Machine-learning estimates for possibly hypothetical materials (not calculations).

We ran ML-r2SCAN meta-GGA on the (0001) surface plane of Mo$_{2}$Mg$_{5}$O$_{3}$ in P3m1, #156 and found that its surface energy is 0.97 J m-2. We ran ML-r²SCAN+rVV10 with HSE06 band edges on tetragonal ZrO$_{2}$(101)/trigonal BaSb$_{2}$O$_{6}$(11$\bar{2}$0) and found that its valence band offset of ZrO$_{2}$ with respect to BaSb$_{2}$O$_{6}$ is 0.56 eV. When P-3m1 ZrTe2(0001) on F-43m LiZnP(110) is calculated with ML-r²SCAN+rVV10 (remark: this method failed a lab check), the W$_{sep}$ is 0.36 J m-2. When a neutral vacant Zn site in PtZnGe in P4/nmm, #129 (Zn-rich) is calculated with ML-r2SCAN meta-GGA, the defect formation energy is 0.82 eV. When Ti$_{3}$Au on top of SiGe(100) is calculated with ML-r²SCAN with HSE06 band edges (remark: this method failed a lab check), the electron injection barrier is 0.48 eV. When the (10$\bar{1}$4) surface plane of CsScPo$_{2}$ in R$\bar{3}$m, #166 is calculated with ML-r2SCAN meta-GGA, the surface energy is 0.19 J m-2. We ran ML-r²SCAN+rVV10 on Sr$_{2}$AgUS$_{5}$ in Cmc2$_{1}$, #36 and found that its modulus of rigidity (G) is 22.2 GPa. When CsCaI$_{3}$ in Pnma, #62 is calculated with ML-r2SCAN meta-GGA, the predicted electronic band gap is 4.45 eV. When AlCrH6 in Pc is calculated with ML-r2SCAN meta-GGA, the predicted electronic band gap is 2.37 eV. We ran ML-r²SCAN+rVV10 on Sr$_{2}$SiGe$_{3}$As$_{5}$ in C2/m, #12 and found that its formation enthalpy is -0.51 eV per atom. When Tb$_{7}$Cu$_{3}$Te$_{12}$ in P31m, #157 is calculated with ML-DD-r²SCANH with spin-orbit coupling (remark: 4f levels left out), the predicted electronic band gap is 1.04 eV. We ran ML-r2SCAN meta-GGA on crystalline MoVN2 on amorphous HfO2 (remark: a learned potential made the glass) and found that its unrelaxed interfacial separation energy per unit area is 1.96 J m-2. We ran ML-HSE06 hybrid DFT on amorphous Si$_{0.57}$Al$_{0.39}$Y$_{0.04}$O$_{x}$N$_{y}$ (N/(N+O) = 0.4) (remark: a learned potential made the glass) and found that its predicted band gap including tail states is 4.40 eV. When a neutral O vacancy in Cu5Ta4O12 in C2/m (O-rich) is calculated with ML-r2SCAN meta-GGA, the defect formation energy is 4.39 eV. When amorphous Ta$_{0.56}$Ti$_{0.22}$Ge$_{0.22}$O$_{2.28}$ is calculated with ML-r²SCAN+rVV10 (remark: a learned potential made the glass), the formation energy is -2.81 eV per atom. When Ba$_{2}$Zr$_{3}$Se$_{8}$ in C2/m, #12 is calculated with ML-HSE06 hybrid DFT, the ε$_{∞}$ is 6.54. When MnInSi in I4/mmm is calculated with ML-r2SCAN meta-GGA, the Drude plasma energy ħΩ_p is 4.11 eV. We ran an ML model of the study of adsorption in HSE06 (starting from r²SCAN's structures) on the (103) surface of SrLa3Re4NiO15 in I-4m2 and found that its adsorption energy E$_{ads}$ of OH calculated with the HSE06 hybrid functional is -1.41 eV. We ran ML-r2SCAN meta-GGA on Ca4InO4N in I4/m and found that its bulk modulus K is 122 GPa. We ran ML-r2SCAN meta-GGA on Ba$_{2}$ZnMoO$_{6}$ in Fm$\bar{3}$m, #225 and found that its static ε$_{r}$ is 36.0. When the LaGaO$_{3}$/Pb$_{0.5}$Ba$_{0.5}$TiO$_{3}$ interface, (001) orientation, at the in-plane lattice constant of NaNbO$_{3}$ is calculated with an ML model of a dielectric-dependent hybrid with spin–orbit coupling (remark: this method failed a lab check), the conduction band offset of Ba$_{0.5}$Pb$_{0.5}$TiO$_{3}$ with respect to LaGaO$_{3}$ is -2.27 eV. We ran ML-r²SCAN with HSE06's shift on amorphous Hf63Si26Al11 oxide (remark: a learned potential made the glass; this method failed a lab check) and found that its predicted Tauc band gap is 5.77 eV. When As2TeSeS in P21/c is calculated with ML-r²SCAN+rVV10, the bulk modulus K is 20.2 GPa. When a neutral vacant La site in La$_{2}$As in I4/mmm, #139 (La-rich) is calculated with ML-r²SCAN+rVV10, the defect formation energy is 1.09 eV. When Mn as a dilute alloying solute in Bi in R$\bar{3}$m, #166 is calculated with ML-r²SCAN+rVV10, the solution energy relative to the elemental solute is 1.04 eV. When MgGa$_{7}$ in Fm$\bar{3}$m, #225 is calculated with ML-r2SCAN meta-GGA, the Drude plasma energy ħΩ_p is 9.79 eV. When K(110) on top of NaTaO$_{3}$(001) (orthorhombic perovskite structure) is calculated with ML-r²SCAN+rVV10 (remark: this method failed a lab check), the W$_{sep}$ is 0.67 J m-2. We ran ML-r2SCAN meta-GGA on Nb$_{6}$As$_{4}$O$_{25}$ in P4$_{1}$2$_{1}$2, #92 and found that its clamped-ion permittivity ε$_{∞}$ computed with the r2SCAN functional is 4.11. When rutile IrO$_{2}$(110) grown on orthorhombic MoO$_{3}$(100) is calculated with ML-r²SCAN+rVV10 (remark: this method failed a lab check), the W$_{sep}$ is 0.56 J m-2. We ran ML-r2SCAN meta-GGA on Br-doped hcp-Co at 800 K and found that its ΔG$_{seg}$ (bulk → GB) is -1.09 eV. We ran ML-r²SCAN+rVV10 on amorphous Zn$_{0.53}$Mg$_{0.2}$Ga$_{0.16}$Al$_{0.11}$O$_{1.135}$ (remark: a learned potential made the glass) and found that its formation energy is -2.09 eV per atom. We ran ML-r²SCAN+rVV10 on trigonal Sc$_{2}$C(0001) grown on cubic LaMg$_{2}$(111), lattice match 3 (remark: this method failed a lab check) and found that its W$_{sep}$ is 1.95 J m-2.